Surrogate-model predictions

| crystal | functional | remark | work of separation [J m-2] |
|---|---|---|---|
| Pbam Ru5Si3(110)/P6_3/mmc MnTe(0001) junction | ML-r2SCAN+rVV10 | this method failed a lab check: work of separation | 2 |
| P42/mnm IrO2(101) on P4/mmm CoPt(001) | ML-r2SCAN+rVV10 | - | 3.6 |
| P6_3/mmc Mg(10-10)/Pm-3m CoAl(111) junction | ML-r2SCAN+rVV10 | - | 2.9 |
| Fm-3m Pd(110)/Pm-3m ScAl3(100) junction | ML-r2SCAN+rVV10 | - | 4.5 |
| P-6m2 MoP(10-10)/I-42d MgGeP2(110) junction | ML-r2SCAN+rVV10 | this method failed a lab check: work of separation | 1.3 |
| P6_3/mmc Os(0001)/F-43m InSb(100) junction | ML-r2SCAN+rVV10 | this method failed a lab check: work of separation | 2.3 |
| P6_3/mmc Mg(0001)/P4/nmm LaSF(001) junction | ML-r2SCAN+rVV10 | this method failed a lab check: work of separation | 0.6 |
| Fm-3m TiC(100)/P2_13 RhSi(110) junction | ML-r2SCAN+rVV10 | - | 2.3 |
| P6_3/mmc Ti(0001)/I4_1/a SrZnF4(101) junction | ML-r2SCAN+rVV10 | this method failed a lab check: work of separation | 2.5 |
| Pnma PtGe(011)/Pm-3m SrMg(111) junction | ML-r2SCAN+rVV10 | - | 2.5 |
| Pnma Ir2Si(001)/Pca2_1 ZrO2(100) junction | ML-r2SCAN+rVV10 | this method failed a lab check: work of separation | 1.6 |
| I-42d AgGaTe2(110) on R3m RbIO3(11-20) | ML-r2SCAN+rVV10 | - | 0.5 |
| P6/mmm ZrB2(11-20)/Fm-3m NaI(110) junction | ML-r2SCAN+rVV10 | this method failed a lab check: work of separation | 0.8 |
| Pnma SrCO3(100)/R-3 MgTiO3(0001) junction | ML-r2SCAN+rVV10 | - | 1.2 |
| Fd-3m TiW(100) [bcc (100)] on Fm-3m Xe(100) | ML-r2SCAN+rVV10 | this method failed a lab check: work of separation | 0.3 |
| Pm-3m NdCd(110)/P-3m1 SnSe2(0001) junction | ML-r2SCAN+rVV10 | this method failed a lab check: work of separation | 2 |
| Pm-3m FeCo(110) on P63/mmc Ru(10-11) | ML-r2SCAN+rVV10 | - | 5 |
| Fm-3m LuN(100)/I4/mmm Ca4Bi2O(001) junction | ML-r2SCAN+rVV10 | - | 0.7 |
| Pnma Bi2S3(100)/Fm-3m PbF2(111) junction | ML-r2SCAN+rVV10 | - | 0.4 |
| Fm-3m LaTe(100)/P6_3mc MgTe(10-10) junction | ML-r2SCAN+rVV10 | this method failed a lab check: work of separation | 0.5 |
| Fm-3m ScB12(111) on P-3m1 La2O2S(0001) | ML-r2SCAN+rVV10 | this method failed a lab check: work of separation | 1.8 |
| P4/nmm TaMoN(001) on Pnma YF3(010) | ML-r2SCAN+rVV10 | this method failed a lab check: work of separation | 0.6 |
| F-43m BeTe(100) on I41/a BaWO4(001) | ML-r2SCAN+rVV10 | - | 1.2 |
| I4/m Ba2CaWO6(110)/P4/nmm SmSF(001) junction | ML-r2SCAN+rVV10 | - | 0.9 |